amorphous Si67Al28Y5 oxynitride with 46% N by ML-r2SCAN with HSE06's shift (remark: a learned potential made the glass; this method failed a lab check) -> predicted Tauc gap 5.04 eV